Estimates, from a fitted model

# ML-estimated phonon thermal conductivity [W/mK]; ML-estimated average volume per atom [Å³]; ML-estimated modulus of rigidity [gigapascals]; ML-estimated bulk modulus [GPa]; ML-estimated highest phonon frequency [meV]
Cr₂Sc₆GeTe₄S₉ = 2.03 22.1 32.8 60 46.9
TiTe0.9Pt0.1As = 3.54 19.95 59 90 37.3
strontium magnesium germanide SrMg₂Ge₂ = 3.62 23.4 38.4 47.4 35.0
KSbPd = 1.28 29.1 13.5 31.9 26.9
tetragonal NdSb₀.₄Te₁.₆ (#129) = 1.63 30.3 29.8 60 19.0
InSb₇S₁₂ = 0.87 24.4 16.5 29.6 42.2
AlSiSe₃ = 4.01 23.2 20.0 38.9 70.5
europium cobalt nickel arsenide EuCo₁.₈₂Ni₀.₁₈As₂ = 4.71 17.34 41.9 53 33.2
rhombohedral nickel copper oxide NiCuO₂ (#160) = 19.3 10.01 57 148 75.9
Ag₂.₈₅Se₀.₁₅Co = 1.93 16.07 33.3 111 26.7
Ag2CdSnSe4 = 0.492 27.4 13.1 45.4 28.9
RuGe0.1Sb2Te0.9 = 1.33 23.9 39.8 78 29.2
Gd0.18Y0.82PtMg = 2.54 21.2 30.6 87 32.5
Sr0.94Fe4As0.604Sb11.476 = 1.65 22.5 52 89 30.9
BiGeTe₃ = 0.73 32.2 15.2 34.9 31.6
cobalt nickel sulfide Co₀.₂₅Ni₀.₇₅S₂ = 9.5 15.30 54 89 56.6
aluminum iron telluride AlFe₃Te₂ = 4.05 18.78 25.4 46.0 44.1
Ca0.24Eu0.72Fe4Sb11.94 = 1.48 22.6 51 87 31.8
I₀.₀₁Pt₀.₉₉SSi = 21.6 16.18 85 174 61.5
ZnAg2GeTe4 = 0.85 29.6 16.3 42.5 27.8
calcium gallium antimonide Ca₅Ga₂Sb₆ = 1.20 28.9 25.2 43.9 29.1
hafnium iron phosphide Hf₂.₄₆Fe₂.₅₄P = 8.9 14.87 89 173 47.9
SnSb2 = 2.26 29.0 22.0 43.7 17.3
Cs9B2N5 = 0.74 29.8 6.6 20.4 169